ML estimates for materials that may not exist

We ran ML-r2SCAN+rVV10 with HSE06 band edges on the B1 LiF(100)/rhombohedral Ga2O3(0001) heterointerface and found that its VBO (LiF relative to Ga2O3) is -2.4 eV.
When orthorhombic CaLi2B6Te2 (No. 41) is calculated with ML-r2SCAN+rVV10, the incompressibility is 51 GPa.
We ran ML-r2SCAN on triclinic CuY3SiS7 (No. 2) and found that its ε∞ is 6.7.
We ran ML-r2SCAN+rVV10 with HSE06 band edges on the α-cristobalite-structured SiO2(101)/Hf(0001) interface and found that its n-type SBH is 3.1 eV.
We ran ML-DD-RSH-CAM on Zr_Mg in rhombohedral MgGeO3 (No. 148) (remark: further charges may be stable) and found that its transition level ε(0/-) measured from the VBM is 7.3 eV.
When the (311) surface of Ra2PaAmO6 (Fm-3m) (from the bulk band edges) is calculated with ML-r2SCAN, the IP is 2.7 eV.
We ran ML-DD-RSH-CAM on Co on Ge's site in Cd2GeTe4 (Pnma) (remark: further charges may be stable) and found that its transition level ε(+/0) measured from the VBM is 0.0 eV.
When crystalline MoTiC2 deposited on a-ZrO2, interfacial oxygen 7 nm⁻² is calculated with ML-r2SCAN (remark: a learned potential made the glass; this method failed a lab check), the Φm,eff is 4.2 eV.
We ran ML-r2SCAN+rVV10 on BL Pd5InI2 (remark: this method failed a lab check) and found that its ideal work of separation is 0.41 J/m².
We ran ML-r2SCAN on monoclinic MnVTi4 (No. 12) (remark: without LO-TO splitting) and found that its highest Γ-point phonon frequency is 296 cm⁻¹.
We ran ML-r2SCAN+rVV10 on cubic Al2CaO4 (No. 227) and found that its mh* is 3.1 m_e.
When a (11-20)-oriented rhombohedral Cu3RhLa2 surface (No. 166) is calculated with ML-r2SCAN, the workfunction is 3.0 eV.
When an amorphous SiO2/HfO2 gate stack with 50% Bi–50% Sr oxide dipole layer is calculated with ML-r2SCAN (remark: a learned potential made the glass; this method failed a lab check; the HfO2 is largely crystalline), the threshold-voltage change (ΔVTH) is -1.04 V.
When monoclinic La2NSeAt (No. 12) (T/K = 300) is calculated with ML-r2SCAN, the κ_lat without phonon-isotope scattering is 1.8 W/mK.
When amorphous As64Sr36 oxynitride with 38% N is calculated with ML-r2SCAN (remark: a learned potential made the glass), the formation energy per atom is -1.7 eV atom⁻¹.
We ran ML-HSE06 on Sr6InCr(GaO3)6 (R-3) and found that its ε∞ is 3.4.